Hf3In in contact with a-Al2O3 / ML-DFT-r2SCAN (remark: a learned potential made the glass; this method failed a lab check) / effective work function 3.74 eV
Bi3Pt in contact with a-HfO2 / ML-DFT-r2SCAN (remark: a learned potential made the glass; this method failed a lab check) / effective work function 4.41 eV
Ir3Pb in contact with a-HfO2, with 4.5 interfacial O atoms per nm² / ML-DFT-r2SCAN (remark: a learned potential made the glass; this method failed a lab check) / effective work function 5.16 eV
Cr3Hf in contact with a-Al2O3 / ML-DFT-r2SCAN (remark: a learned potential made the glass; this method failed a lab check) / effective work function 3.75 eV
Ti3Mn in contact with a-Al2O3 / ML-DFT-r2SCAN (remark: a learned potential made the glass; this method failed a lab check) / effective work function 3.67 eV
Hf3Mo on amorphous HfO2 / ML-DFT-r2SCAN (remark: a learned potential made the glass; this method failed a lab check) / effective work function 3.50 eV
Sr3Hf in contact with a-ZrO2 / ML-DFT-r2SCAN (remark: a learned potential made the glass; this method failed a lab check) / effective work function 3.55 eV
crystalline HfNb in contact with a-Al2O3 / ML-DFT-r2SCAN (remark: a learned potential made the glass; this method failed a lab check) / effective work function 3.68 eV
crystalline Mo3Mg on amorphous Al2O3 with 4.5 O/nm² between them / ML-DFT-r2SCAN (remark: a learned potential made the glass; this method failed a lab check) / effective work function 4.08 eV
Ru3Mo in contact with a-HfO2 / ML-DFT-r2SCAN (remark: a learned potential made the glass; this method failed a lab check) / effective work function 4.25 eV
largely disordered HfNi in contact with a-ZrO2, with 2 interfacial O atoms per nm² / ML-DFT-r2SCAN (remark: a learned potential made the glass; this method failed a lab check) / effective work function 3.59 eV
Pt3Ag on amorphous ZrO2 / ML-DFT-r2SCAN (remark: a learned potential made the glass; this method failed a lab check) / effective work function 4.76 eV